At the ML-r2SCAN+rVV10 with HSE06 band edges level, Nb_Mo in ordered W0.5Mo0.5Se2 in Cmm2, No. 35 (under the most favorable growth conditions for the defect) (remark: further charges may be stable) shows a formation energy ΔE_f with the Fermi level at the center of the bandgap of -0.37 eV. According to ML-r2SCAN+rVV10, amorphous Si0.65La0.35O1.17N0.43 (remark: a learned potential made the glass) has a ΔE_f of -2.74 eV atom⁻¹. At the ML-r2SCAN+rVV10 with HSE06 band edges level, the Hf(0001)–SrF2(111) (fluorite type) interface shows a barrier height Φ_Bn of 2.18 eV. According to ML-r2SCAN+rVV10, a (110)-oriented surface of Ga2ZnGeP4 in Pmn21, No. 31 has an ionization potential of 5.45 eV. At the ML-DFT-r2SCAN level, PtP2O7 in C2 shows a bulk modulus K of 99 GPa. According to ML-r2SCAN+rVV10, YTeI in P4/nmm, No. 129 has a hole mass of 0.56 m0. According to ML-DFT-r2SCAN, the IrCa–amorphous HfSiO4 interface (remark: a learned potential made the glass) has a work per unit area to separate the interface without relaxation of 2.07 J m-2. At the ML-r2SCAN on a learned potential's paths level, In hopping between interstitial positions in In4VNi3 in Fm-3m, No. 225 (path: the easiest) shows a diffusion barrier of 0.32 eV. According to ML-r2SCAN with HSE06 band edges, a Lu3Si5/Cd2SeTe(110) Schottky junction (remark: this method failed a lab check) has a barrier height Φ_Bn of -0.23 eV. According to ML-DFT-r2SCAN, AgNiLa3 in Pmmn, No. 59 has a formation energy from the elements of -0.20 eV atom⁻¹. According to ML-HSE06 with spin–orbit coupling, AlAs0.1875P0.8125/GaSb, pseudomorphic on GaSb(001) (remark: this method failed a lab check) has a valence band offset E_v(AlAs0.1875P0.8125) − E_v(GaSb) of -0.95 eV. According to ML-DFT-r2SCAN, the W3Zr–amorphous HfSiO4 interface (remark: a learned potential made the glass; this method failed a lab check) has an effective metal work function of 4.01 eV.